| Crystal | Space group | Theory | Highest longitudinal phonon frequency at gamma [cm-1] |
|---|---|---|---|
| triclinic LiNbPO<sub>6</sub> | P-1, No. 2 | ML-r²SCAN | 1197 |
| CuB10N3H9Cl2 | C2 | ML-r2SCAN+rVV10 | 3038 |
| monoclinic InAsSe<sub>3</sub>S | Cm, No. 8 | ML-r2SCAN+rVV10 | 376 |
| Ba2NdF7 | I212121 | ML-r²SCAN | 429 |
| orthorhombic Sr<sub>2</sub>TiSiO<sub>6</sub> | P2<sub>1</sub>2<sub>1</sub>2<sub>1</sub>, No. 19 | ML-r2SCAN+U | 1030 |
| rhombohedral potassium lutetium oxide (KLuO<sub>2</sub>) | R-3m, No. 166 | ML-r²SCAN | 539 |
| monoclinic Nd<sub>2</sub>(SeO<sub>4</sub>)<sub>3</sub> | C2/c, No. 15 | ML-r²SCAN | 1005 |
| trigonal BaAl<sub>6</sub>Si<sub>3</sub>B<sub>6</sub>O<sub>24</sub>F<sub>2</sub> | P3m1, No. 156 | ML-r²SCAN | 1382 |
| CuMgZnF6 | P42nm | ML-r²SCAN | 581 |
| orthorhombic Zn<sub>2</sub>SbSe<sub>2</sub>N | Cmc2<sub>1</sub>, No. 36 | ML-r²SCAN | 677 |
| rhombohedral beryllium selenide (BeSe) | R3m, No. 160 | ML-r²SCAN | 600 |
| monoclinic BiCdS<sub>2</sub>Br | C2/m, No. 12 | ML-r²SCAN | 307 |